## amorphous Nb48Ta46Sb6 oxide
ML-r²SCAN+rVV10 results
remark: a learned potential made the glass
volumetric mass density: 5.70 g/cm^3

## Te0.44In0.41Hf0.15O1.795 glass
ML-r²SCAN+rVV10 results
remark: a learned potential made the glass
volumetric mass density: 6.49 g/cm^3

## Ga31S9Se60 glass
ML-r²SCAN+rVV10 results
remark: a learned potential made the glass
volumetric mass density: 4.41 g/cm^3

## S0.7In0.3 glass
ML-r²SCAN+rVV10 results
remark: a learned potential made the glass
volumetric mass density: 3.84 g/cm^3